Typical value at room temperature, ML-estimated melting temperature T_m of Pr2W2S9: 1524 K
Reminder to self: ML-estimated temperature of fusion of BaKF3 = 1500 K.
As discussed, the ML-estimated point of fusion of Cs3Sb2F9 is 683 K.
Parameter used for Cs8CeO6 — ML-estimated melting temperature: 809 K